Surrogate-model predictions

W_i migration in zirconium(IV) oxide [P21/c] (monoclinic, q = +1) was studied in surrogate DFT-r2SCAN, where its migration barrier equals 2.87 eV.
Within ML-DFT-r2SCAN, Se_i migration in calcium difluoride [Fm-3m] (fluorite-type, q = 0) is found to have a migration barrier of 0.65 eV.
Within ML-estimated DFT-r2SCAN, Pd_i migration in diindium trioxide [Ia-3] (bixbyite, q = +4) is found to have a migration barrier of 1.79 eV.
Within ML-predicted DFT-r2SCAN, Fe migration by the interstitial mechanism in Cu2O [Pn-3m] (cuprite, charge 0) is found to have a migration barrier of 0.58 eV.
Diffusion of germanium-site ruthenium via germanium vacancies in germanium [Fd-3m] (diamond-cubic, q = 0) was studied in ML-predicted DFT-HSE06, where its migration barrier equals 1.43 eV.